Estimates for ideal, clean interfaces

Within estimated r2SCAN+rVV10, Pm-3m NiAl(110) on Pm-3m FeNi3(100) is found to have a work of separation per unit area of 3.98 J/m^2.
Within estimated r2SCAN+rVV10, Mo2GaC(0001) on a hexagonal silicon nitride (10-10) substrate (remark: this method failed a lab check: work of separation) is found to have a work of separation per unit area of 3.77 J/m^2.
Within estimated r2SCAN+rVV10, Im-3m Na(110) on P2/c InTaO4(110) (remark: this method failed a lab check: work of separation) is found to have a work of separation per unit area of 2.13 J/m^2.
gold(110) on a ZnPdF6(12-32) substrate was studied in estimated r2SCAN+rVV10 (remark: this method failed a lab check: work of separation), where its work of separation per unit area equals 1.08 J/m^2.